# Learned estimates of DFT results (not simulated directly)

Crystal & Symmetry & Theory & Result \\
\hline
Li$_{4}$Al$_{3}$Si$_{3}$O$_{12}$H & P1, #1 & ML-r²SCAN & electronic permittivity 2.39 \\
Cs$_{2}$PdPt$_{2}$S$_{4}$ & Fmmm, #69 & ML-r²SCAN & electronic permittivity 6.14 \\
MgSe & Pmmn, #59 & ML-r2SCAN and r2SCAN+rVV10 & electronic permittivity 4.05 \\
Rb$_{3}$TlHf$_{2}$O$_{6}$ & Ama2, #40 & ML-r²SCAN & electronic permittivity by r2SCAN 3.60 \\
Zr$_{7}$NF$_{17}$ & Cmm2, #35 & ML-r²SCAN & electronic permittivity by r2SCAN 4.41 \\
Li$_{5}$Al$_{2}$Ag$_{5}$O$_{8}$ & P312, #149 & ML-r²SCAN & electronic permittivity by r2SCAN 4.84 \\
NaPrGeO4 & Pnma & ML-r²SCAN & electronic permittivity 3.12 \\
La2Y4O9 & P-62m & ML-HSE06 & electronic permittivity 3.77 \\
Sr$_{4}$GaRuO$_{8}$ & Cmmm, #65 & ML-HSE06 & electronic permittivity 4.44 \\
ScSiTaO6 & P42nm & ML-r²SCAN & electronic permittivity 4.51 \\
Ba$_{4}$MnO$_{5}$ & I4/m, #87 & ML-r2SCAN+U and HSE06 & electronic permittivity 3.96 \\
Mg4AgGeB5O14 & I-4 & ML-r²SCAN & electronic permittivity 3.00 \\